Estimates from a network trained on simulations for real and hypothetical materials (not simulated directly):

[ML-r2SCAN+rVV10] MgI2·8H2O (Cmce): effective hole mass = 4.8 m_e
[ML-r2SCAN+rVV10] Cs₁₀Li₃Ga₃Ag₂Sn₂Bi₁₀ (P1): effective hole mass = 1.46 m_e
[ML-hybrid DFT (HSE06)] PS₂ (P6₃/mmc): effective hole mass = 0.82 m_e
[ML-r2SCAN+rVV10] Cs₂Sc₂SnSe₆ (C2/m): effective hole mass = 0.74 m_e
[ML-DFT (r2SCAN)] Gd4O4(GaO3)Br (R-3m): effective hole mass = 3.09 m_e
[ML-DFT (r2SCAN)] Ca2NbBi2F14 (P21): effective hole mass = 38 m_e
[ML-r2SCAN+rVV10, averaged at 300 K] Sr4CuO5 (R-3m): avg. mh* = 5.0 m_e
[ML-DFT (r2SCAN)] Ba₂SnO₄ (Pnma): effective hole mass = 4.3 m_e
[ML-r2SCAN+rVV10] Ca₉ScInTe₉S₃ (C2/m): effective hole mass = 0.69 m_e
[ML-r2SCAN+rVV10] MoSi₂O₇ (I2₁2₁2₁): effective hole mass = 5.6 m_e
[ML-r2SCAN+rVV10] RbLi₄Pu₂PS₈ (P1): effective hole mass = 18.0 m_e
[ML-r2SCAN+rVV10] C16H6CoN10 (P21/c): effective hole mass = 10.9 m_e